{"compound": "ordered BaTe0.2Se0.8(121) surface", "space_group": "#71", "method": "ML-RPBE", "RPBE ΔE_ads(*H) [eV]": 1.4}
{"compound": "Al2PtC(100) surface", "space_group": "#20", "method": "ML-RPBE", "E_ads of CO (RPBE) [eV]": -1.0}